Surrogate-model predictions

{"formula": "boron nitride", "sg": "F-43m, #216", "case": "substitutional oxygen impurity at the nitrogen site paired with a substitutional zinc impurity at the boron site", "xc": "estimated HSE06", "remark": "shallow levels aren't counted", "ε(+/0) − Ev [eV]": 0.12}
{"formula": "α-quartz silica", "case": "substitutional lutetium impurity at the silicon site paired with a substitutional yttrium impurity at the silicon site", "xc": "ML-estimated HSE06", "remark": "shallow levels aren't counted", "ε(-/2-) − Ev [eV]": 3.59}
{"formula": "β-Ga2O3", "sg": "C2/m", "case": "Al on Ga's site next to interstitial C", "xc": "ML-estimated HSE06", "remark": "shallow levels aren't counted", "ε(2+/+) − Ev [eV]": 2.39}
{"formula": "aluminum nitride", "case": "substitutional iron impurity at the aluminum site paired with a substitutional titanium impurity at the aluminum site", "xc": "ML-estimated HSE06", "remark": "shallow levels aren't counted", "ε(0/-) − Ev [eV]": 4.06}
{"formula": "monoclinic hafnia", "case": "substitutional beryllium impurity at the hafnium site paired with a substitutional sulfur impurity at the oxygen site", "xc": "ML-estimated HSE06", "remark": "shallow levels aren't counted", "ε(6+/4+) − Ev [eV]": 0.66}
{"formula": "ordered Hf0.5Zr0.5O2", "sg": "Pc, #7", "case": "substitutional copper impurity at the hafnium site paired with a substitutional magnesium impurity at the hafnium site, ordered alloy", "xc": "surrogate HSE06", "remark": "shallow levels aren't counted", "ε(3-/4-) − Ev [eV]": 2.23}
{"formula": "c-boron arsenide", "case": "substitutional tin impurity at the boron site paired with a chromium interstitial", "xc": "ML-predicted HSE06", "remark": "shallow levels aren't counted", "ε(2+/+) − Ev [eV]": 0.6}
{"formula": "CuAu-type In0.5Ga0.5As", "case": "substitutional tungsten impurity at the indium site paired with a hydrogen interstitial, ordered alloy", "xc": "surrogate HSE06", "remark": "shallow levels aren't counted", "ε(+/0) − Ev [eV]": 0.55}
{"formula": "alpha-aluminum oxide", "case": "substitutional calcium impurity at the aluminum site paired with a substitutional zinc impurity at the aluminum site", "xc": "ML-estimated HSE06", "remark": "shallow levels aren't counted", "ε(0/-) − Ev [eV]": 1.18}
{"formula": "hexagonal germania", "case": "substitutional phosphorus impurity at the germanium site paired with a substitutional tin impurity at the germanium site", "xc": "estimated HSE06", "remark": "shallow levels aren't counted", "ε(+/-) − Ev [eV]": 4.86}
{"formula": "4H-silicon carbide", "case": "substitutional antimony impurity at the silicon site paired with a substitutional scandium impurity at the carbon site", "xc": "ML-estimated HSE06", "remark": "shallow levels aren't counted", "ε(2+/+) − Ev [eV]": 0.77}
{"formula": "anatase TiO2", "sg": "I41/amd", "case": "Sn on Ti's site next to interstitial Ni", "xc": "estimated HSE06", "remark": "shallow levels aren't counted", "ε(+/0) − Ev [eV]": 3.24}
{"formula": "Cu2O", "sg": "Pn-3m", "case": "Sn on Cu's site next to Ta on Cu's site", "xc": "ML-predicted HSE06", "remark": "shallow levels aren't counted", "ε(3+/2+) − Ev [eV]": 0.42}
{"formula": "wurtzite beryllium oxide", "sg": "P63mc, #186", "case": "substitutional silicon impurity at the beryllium site paired with a sodium interstitial", "xc": "surrogate HSE06", "remark": "shallow levels aren't counted", "ε(+/-) − Ev [eV]": 7.34}
{"formula": "IGZO", "sg": "P2/m, #10", "case": "substitutional bromine impurity at the oxygen site paired with a substitutional sulfur impurity at the oxygen site, ordered alloy", "xc": "ML-predicted HSE06", "remark": "shallow levels aren't counted", "ε(5+/3+) − Ev [eV]": 0.27}
{"formula": "indium phosphide", "case": "substitutional chlorine impurity at the phosphorus site paired with a substitutional tellurium impurity at the phosphorus site", "xc": "estimated HSE06", "remark": "shallow levels aren't counted", "ε(3+/+) − Ev [eV]": 0.82}